Neural-network predictions for possibly hypothetical materials (not calculations).

## glassy S15Sb61Se24
ML-r2SCAN+rVV10 results
remark: a learned potential made the glass
density: 5.40 g/cm³

## glassy WTeSiOxNy (W:Te:Si = 83:13:4, O:N = 39:61)
ML-r2SCAN+rVV10 results
remark: a learned potential made the glass
density: 7.94 g/cm³

## Al1 Ba1 La1 S4 (P2_1/m)
ML-HSE06 results
predicted band gap: 2.71 eV

## Ba1 O12 Sn3 Ti4 (P2_1/m)
ML-r2SCAN results
formation energy: -2.74 eV per atom

## Ac1 Nb1 O4 (Cmc2_1)
ML-r2SCAN results
static dielectric constant: 59.7

## Ag2 La5 Ru2 (P321)
ML-r2SCAN results
shear modulus: 12.6 GPa

## Ba3 Ga3 O14 Sb1 Sn2 (P321), (11-21) facet
ML-r2SCAN results
surface energy: 1.14 J/m²

## B2 Ba1 Ga2 O7 (Cmcm)
ML-r2SCAN results
mean lattice thermal conductivity with one isotope of each element at 300 K by the Boltzmann equation in r2SCAN: 3.6 W/(m K)

## amorphous Si0.9Ho0.1O1.95 on GaN
ML-r2SCAN with hybrid band edges results
remark: a learned potential made the glass; this method failed a lab check; 4f levels left out
electron barrier: 3.79 eV

## Ca2 Pd6 Zn1 (Fm-3m)
ML-r2SCAN results
phonon-limited resistivity at 300 K: 9.6 μΩ cm

## molybdenum (Mo), Cr in dilute solid solution
ML-r2SCAN results
heat of solution from its element: 0.20 eV

## Cd3Rh gate on SiO2
ML-r2SCAN results
remark: a learned potential made the glass; this method failed a lab check
effective work function: 3.75 eV